Task: estimate the ML-r²SCAN shifted to the HSE06 gap result for monoclinic CdAgRuF6 (space group C2, No. 5).
Answer: predicted onset above band gap 0.066 eV

Q: What does ML-r²SCAN shifted to the HSE06 gap give for orthorhombic CaYKS3 (space group Cmcm, No. 63)?
A: The predicted onset above band gap is 0.537 eV.

Task: estimate the ML-r²SCAN+U shifted to the HSE06 gap result for monoclinic SmZnFe2O6 (space group Pm, No. 6) (remark: 4f levels left out).
Answer: predicted onset above band gap 0.132 eV

Task: estimate the ML-r²SCAN+U shifted to the HSE06 gap result for tetragonal IrNbCl6 (space group I4/mmm, No. 139).
Answer: predicted onset above band gap 0.201 eV

Task: estimate the ML-r²SCAN+U+rVV10 shifted to the HSE06 gap result for monoclinic CoGe2O6 (space group C2/m, No. 12).
Answer: predicted onset above band gap 0.192 eV

Task: estimate the ML-r²SCAN+rVV10 shifted to the HSE06 gap result for triclinic C16H18PTa3O (space group P-1, No. 2).
Answer: predicted onset above band gap 0.054 eV

Q: What does ML-r²SCAN shifted to the HSE06 gap give for InPaGe2Se8 (space group I-4m2)?
A: The predicted onset above band gap is 0.157 eV.

Q: What does ML-r²SCAN+U+rVV10 shifted to the HSE06 gap give for Ir(BF4)3 (space group P63/m)?
A: The predicted onset above band gap is 0.165 eV.